Machine-learning estimates for possibly hypothetical materials (not calculations):

Within ML-r2SCAN meta-GGA, ErPt2 on GaN(10-10) is found to have a γ_int of 0.84 J m-2. Within ML-r2SCAN meta-GGA, ZnAlON(111) (space group P4_2/m) (from the bulk band edges) is found to have an IP of 5.79 eV. Within ML-r2SCAN meta-GGA, Hg3S2F2 (space group I2_13) is found to have an estimated band gap of 2.38 eV. Mn2FeInN (space group P4/mmm) was studied in ML-DFT (PBEsol), where its shear modulus G equals 117 GPa.